Estimated by a model fitted to DFT

[estimated r2SCAN+rVV10] tetragonal MgH2(100) on zircon-type ZrSiO4(110): W_sep = 2 J m-2